Surrogate-model predictions

At the surrogate HSE06 level, an extra, interstitial manganese atom beside boron on the gallium site in zinc-blende GaAs (remark: shallow levels aren't counted) shows a thermodynamic +2/+1 level above the valence band of 0.32 eV.